According to ML-r2SCAN+rVV10 with HSE06 band edges, antisite phosphorus on the rubidium sublattice (P_Rb) in RbMgAlP2 [P21/c] (growth conditions giving the lowest defect formation energy) (remark: further charges may be stable) has a formation energy ΔEf with the Fermi level at the center of the bandgap of 1.84 eV.
At the ML-r2SCAN+rVV10 with HSE06 band edges level, Mn on In's site in InSb2S4Cl [C2/m] (in the growth that favours it most) (remark: further charges may be stable) shows a formation energy ΔEf with the Fermi level at the center of the bandgap of 0.23 eV.